Machine-learning estimates, not calculations

ML-predicted HSE06 predicts that a nearest-neighbor pair of Si in place of one N atom and Ba substituting for Ga in wurtzite GaN in P63mc has a binding energy (positive if they attract) (Ba_Ga(+1) + Si_N(+1) → Ba_Ga–Si_N(+2)) of 2.64 eV.
surrogate HSE06 predicts that a vacancy on the Ga sublattice with C at a site normally held by O as its nearest neighbour in monoclinic Ga2O3 has a binding energy associated with C_O(+4) + v_Ga(0) → C_O–v_Ga(+4) of 7.1 eV.
ML-predicted HSE06 gives Fe at a site normally held by Al immediately neighbouring Fe on the Al sublattice in alpha-Al2O3 in R-3c a binding energy (positive if they attract) (Fe_Al(-2) + Fe_Al(-2) → Fe_Al–Fe_Al(-4)) of -0.81 eV.
ML-estimated HSE06 predicts that interstitial H next to interstitial Mn in monoclinic HfO2 has a fixed-charge binding energy for H_i(+1) + Mn_i(0) → H_i–Mn_i(+1) of 0.33 eV.
surrogate HSE06 gives Au on C's site next to Si on C's site in 4H-SiC in P63mc a binding energy for Au_C(-1) + Si_C(0) → Au_C–Si_C(-1) of 0.51 eV.